{"formula": "PtO(SeO4)", "sg": "C2/c", "xc": "ML-r2SCAN+U and HSE06", "electronic part of the relative permittivity (εel)": 5.28}